Source of all values: a machine-learned model estimating the named method's output, not calculations or measurements. Some random noise has been added.

The surrogate HSE06 interstitial-to-cluster binding energy for the Zr_i defect attached to a vacant site bordered by three Zn in substitutional positions in Si (Fd-3m) (remark: all defects neutral) is 2.6 eV.
Checked the surrogate HSE06 binding energy for C on the O sublattice as a nearest neighbour of substitutional Sb on the O site in MgO (Fm-3m) (remark: all defects neutral) and got about 1.7 eV.
Note that the surrogate r2SCAN segregation energy per dopant atom for one Ti atom in an interstitial position at the buried interface of Re-covered Si(111) (remark: an idealized interface) is about -1.0 eV.
For the nearest-neighbour pair of Zr at a site normally held by Al and Sc at an interstitial site in wurtzite AlN, surrogate HSE06 gives the neutral complex binding energy as about -0.15 eV.
For the defect in Si made by adding an interstitial Ta atom to a single Mg4V defect, surrogate HSE06 gives the capture energy (drop in energy on adding one neutral interstitial to the neutral cluster) as 2.27 eV.
The pair binding energy (neutral charge states, negative if unbound) for monolayer WS2 containing N at a site normally held by S and Cl substituting for S as nearest neighbours, according to surrogate HSE06, is 2.53 eV.
For a single Cu interstitial sitting between the amorphous Sc0.6La0.4O1.5 film and the Si(001) surface (remark: an idealized interface; a learned potential made the glass), the surrogate r2SCAN segregation energy is -0.4 eV.
Checked the surrogate r2SCAN work of adhesion (energy per area to part the interface into relaxed surfaces, leaving the impurity where the energy is lower) for Pt(111)/baddeleyite-type HfO2(001) with N at a dose of 2.8e14 cm^-2 between film and substrate (remark: not checked against measurements) and got about 0.50 J/m2.
Surrogate HSE06 | the Zn_i defect in the first coordination shell of substitutional vanadium in silicon | neutral-pair binding energy (positive when the pair is more stable than its separate neutral parts) | about 1.6 eV
Density functional theory with surrogate r2SCAN+rVV10 puts the relaxed separation energy per unit area for the Sb(0001)/C54-type TiSi2(001) stack with 1.2e15 N atoms per square centimetre between the layers (remark: this method has passed no lab check, and failed one on pairs that react) at 0.3 J/m².
For the segregation energy (final minus initial energy as the dopant leaves the semiconductor interior for the best interface site) for the CuS2/Si(001) heterointerface hosting the Pt_i defect (remark: an idealized interface), the surrogate r2SCAN value is -1.3 eV.
System: Ga(010) bonded to Sr-ended SrVO3(001) (cubic perovskite structure) with N at 12.3 atoms per nm² in between (remark: this method has passed no lab check, and failed one on pairs that react); functional: surrogate r2SCAN+rVV10; work of separation: 0.46 J/m2.
